Machine-learning estimates, not calculations

The F_Si-In_Si complex in zinc-blende SiGe in F-43m (an ordered alloy) was studied in ML-HSE06 (remark: shallow levels aren't counted), where its E_C − ε(-1/-2) equals 0.12 eV. Within ML-predicted r2SCAN, interstitially diffusing Ge, q = +4 in ZnS in F-43m (zinc-blende) is found to have a rate-limiting migration barrier of 1.86 eV.